Within ML-r²SCAN, Zr₆Zn₄PtRh (Cmm2) is found to have a resistivity times mean free path of 26 ×10⁻¹⁶ Ω m².
Within ML-r²SCAN, ZrNpV₂Ga₇ (Cmcm) is found to have a resistivity times mean free path of 35 ×10⁻¹⁶ Ω m².
Ni6As3O2 (I4/mmm) was studied in ML-r²SCAN+rVV10, where its resistivity times mean free path equals 14 ×10⁻¹⁶ Ω m².
Within ML-r²SCAN, Mo6SeS2 (C2/m) is found to have a resistivity times mean free path of 20 ×10⁻¹⁶ Ω m².
Lu₂RuCoC (P4/mmm) was studied in ML-r²SCAN, where its resistivity times mean free path equals 19 ×10⁻¹⁶ Ω m².
Within ML-r²SCAN, Fe₂RuPt₉ (P4/mmm) is found to have a resistivity times mean free path of 12 ×10⁻¹⁶ Ω m².
Within ML-r²SCAN, Nb₁₆Cu₇NiB₁₆ (C2/m) is found to have a resistivity times mean free path of 23 ×10⁻¹⁶ Ω m².
Mg₆SeSn₅ (P2/m) was studied in ML-r²SCAN, where its resistivity times mean free path equals 12 ×10⁻¹⁶ Ω m².
Tl₂PdSe₂ (Pbam) was studied in ML-r²SCAN+rVV10, where its resistivity times mean free path equals 270 ×10⁻¹⁶ Ω m².
Within ML-r²SCAN+rVV10, CoPd₂Pt (P4mm) is found to have a resistivity times mean free path of 7 ×10⁻¹⁶ Ω m².
Nb₄AlAuC₂ (P6̄m2) was studied in ML-r²SCAN, where its resistivity times mean free path equals 17 ×10⁻¹⁶ Ω m².
Within ML-r²SCAN, CaMg₃Ag₄ (R3̄m) is found to have a resistivity times mean free path of 12 ×10⁻¹⁶ Ω m².
Within ML-r²SCAN, SrCa₂Cu (Cmcm) is found to have a resistivity times mean free path of 20 ×10⁻¹⁶ Ω m².
Mg₃RuZn₈ (P3m1) was studied in ML-r²SCAN, where its resistivity times mean free path equals 32 ×10⁻¹⁶ Ω m².
Within ML-r²SCAN, Y2ZnSb2 (C2/m) is found to have a resistivity times mean free path of 114 ×10⁻¹⁶ Ω m².
Within ML-r²SCAN, Al₄V₉Cu₈Ir₃ (P2) is found to have a resistivity times mean free path of 33 ×10⁻¹⁶ Ω m².
Within ML-r²SCAN, Rh₅PtGe₄ (P4/mmm) is found to have a resistivity times mean free path of 13 ×10⁻¹⁶ Ω m².
Y₈IrIn₂ (C2/m) was studied in ML-r²SCAN, where its resistivity times mean free path equals 35 ×10⁻¹⁶ Ω m².
Within ML-r²SCAN, Y₄ZnC₂S (P6̄m2) is found to have a resistivity times mean free path of 50 ×10⁻¹⁶ Ω m².
SeHTe₄ (Pmn2₁) was studied in ML-r²SCAN+rVV10, where its resistivity times mean free path equals 27 ×10⁻¹⁶ Ω m².
Within ML-r²SCAN, Mg₁₀Sc₄Co₂₄NiAg (I4mm) is found to have a resistivity times mean free path of 17 ×10⁻¹⁶ Ω m².
Within ML-r²SCAN, Ba8Sr2Li12La9Au6 (C2/m) is found to have a resistivity times mean free path of 44 ×10⁻¹⁶ Ω m².
HfNiP (P6̄m2) was studied in ML-r²SCAN, where its resistivity times mean free path equals 11 ×10⁻¹⁶ Ω m².
Within ML-r²SCAN, V₄CPS₂ (P3̄m1) is found to have a resistivity times mean free path of 20 ×10⁻¹⁶ Ω m².
Ba₆IrO₂ (C2/c) was studied in ML-r²SCAN+rVV10, where its resistivity times mean free path equals 73 ×10⁻¹⁶ Ω m².
Within ML-r²SCAN, Nb2Ni2Au (P4/mbm) is found to have a resistivity times mean free path of 13 ×10⁻¹⁶ Ω m².
Cu₅PdIr₆ (Cmmm) was studied in ML-r²SCAN, where its resistivity times mean free path equals 8 ×10⁻¹⁶ Ω m².
Within ML-r²SCAN, NbRhCoZn (F4̄3m) is found to have a resistivity times mean free path of 24 ×10⁻¹⁶ Ω m².
Within ML-r²SCAN, SrAgAu2Al (P-1) is found to have a resistivity times mean free path of 19 ×10⁻¹⁶ Ω m².
Sr2Rh3Sn5 (Ibam) was studied in ML-r²SCAN, where its resistivity times mean free path equals 28 ×10⁻¹⁶ Ω m².
FeGe₄Pt₈Rh₇ (Im3̄m) was studied in ML-r²SCAN, where its resistivity times mean free path equals 18 ×10⁻¹⁶ Ω m².
YPa2 (Fd-3m) was studied in ML-r²SCAN, where its resistivity times mean free path equals 12 ×10⁻¹⁶ Ω m².